Output of a DFT surrogate for real and hypothetical materials (not first-principles results):

ML-r²SCAN+rVV10 with HSE06 band edges run on monoclinic Sn₂Zn₂As₃P in C2, #5, substitutional praseodymium on the tin site, in the growth that favours it most (remark: further charges may be stable) finished: E_f(q = 0, EF = E_VBM) = 2.80 eV
ML-r²SCAN run on hexagonal Tl₄MgSr in P6/mmm, #191 finished: imaginary part of the interband dielectric function at 0.5 eV = 78
ML-r²SCAN run on tetragonal InRu₅Hf₂B₂ in P4/mbm, #127 finished: estimated E_gap with SO coupling = 0.00 eV
ML-r²SCAN run on orthorhombic Au₃Rh₂La₂ in Cmmm, #65 finished: imaginary part of the interband dielectric function at 0.75 eV = 32.1